Estimates for ideal, clean interfaces

Formula & Functional & Remark & Work of separation [J/m^2] \\
\hline
Ca(111) on C(001) (diamond structure) & surrogate r2SCAN+rVV10 & this method failed its lab check & 2.74 \\
Ag$_2$BaS$_2$(0001) [P-3m1] with an YB$_6$(111) [Pm-3m] overlayer & surrogate r2SCAN+rVV10 & this method failed a lab check: work of separation & 0.82 \\
ThIr$_5$(11-21) [P6/mmm] with a CoB(001) [Pnma] overlayer & surrogate r2SCAN+rVV10 & - & 4.8 \\
TiAl$_3$(101) [I4/mmm] with a TaSb$_2$(10-1) [C2/m] overlayer & surrogate r2SCAN+rVV10 & - & 2.29 \\
La(111) coating on corundum-type In$_2$O$_3$(0001) & surrogate r2SCAN+rVV10 & this method failed a lab check: a work of adhesion's change between two substrates & 3.14 \\
TaON(100) [P2$_1$/c] with a HfO$_2$(100) [Pca2$_1$] overlayer & surrogate r2SCAN+rVV10 & - & 3.2 \\
SrSnO$_3$(001) [Pnma] with a W(100) [Im-3m] overlayer & surrogate r2SCAN+rVV10 & this method failed a lab check: work of separation & 3.64 \\
CoGa(110) [Pm-3m] with a TaAs(001) [I4$_1$md] overlayer & surrogate r2SCAN+rVV10 & - & 4.37 \\
Y$_3$Ge$_5$(001) [Fdd2] with a Ni$_3$S$_2$(10-11) [R32] overlayer & surrogate r2SCAN+rVV10 & - & 1.78 \\
CaS(100) [Fm-3m] with a LaCu$_2$(10-11) [P6/mmm] overlayer & surrogate r2SCAN+rVV10 & this method failed a lab check: work of separation & 0.93 \\
Fe$_3$Al(100) [Fm-3m] with a Mo$_2$N(001) [I4$_1$/amd] overlayer & surrogate r2SCAN+rVV10 & - & 5.15 \\
Pm-3m RuAl(100) on Cmcm TaB(001) & surrogate r2SCAN+rVV10 & - & 6.28 \\